Estimates from a network trained on simulations for possibly hypothetical materials.

We ran ML-r²SCAN+rVV10 on tetragonal TiAl3(112) grown on tetragonal BaAl2Te4(100) (remark: this method failed a lab check) and found that its work of separation per unit area is 0.63 J m-2.
We ran ML-r²SCAN+rVV10 on AlB2-type YSi2(10-10) grown on cubic YH2(110) (remark: this method failed a lab check) and found that its work of separation per unit area is 1.61 J m-2.
We ran ML-r²SCAN+rVV10 on R-3m NaScO2(0001) on I4/mcm Ta5Si3(101) (remark: this method failed a lab check) and found that its work of separation per unit area is 1.51 J m-2.
When orthorhombic PtGe(001) grown on CsCl-type NdZn(100) is calculated with ML-r²SCAN+rVV10 (remark: this method failed a lab check), the work of separation per unit area is 3.03 J m-2.
When fcc Ag(111) grown on hexagonal AlN(10-10), coincidence cell 2 is calculated with ML-r²SCAN+rVV10 (remark: this method failed a lab check), the work of separation per unit area is 1.45 J m-2.
We ran ML-r²SCAN+rVV10 on CsCl-type NdCd(110) grown on wurtzite-derived Mg2PN3(100) (remark: this method failed a lab check) and found that its work of separation per unit area is 1.27 J m-2.
We ran ML-r²SCAN+rVV10 on tetragonal HgCdTe2(100) [zincblende (110)] grown on orthorhombic IrSi(011) (remark: this method failed a lab check) and found that its work of separation per unit area is 1.19 J m-2.
We ran ML-r²SCAN+rVV10 on tetragonal BaO2(001) grown on cubic SrO(100) (remark: this method failed a lab check) and found that its work of separation per unit area is 0.53 J m-2.